Task: estimate the ML model of a dielectric-dependent hybrid with spin–orbit coupling result for a BiScO₃/Y₀.₅Bi₀.₅ScO₃ heterostructure on Ba₀.₅Pb₀.₅SnO₃(001) (remark: this method failed a lab check).
Answer: conduction band offset ΔEc (positive if lower in BiScO₃) 0.72 eV